1. Zr3Al10In3 (No. 107): ML-r²SCAN formation energy -0.31 eV/atom
2. AgSbMoO6 (No. 163): ML-r²SCAN formation energy -1.45 eV/atom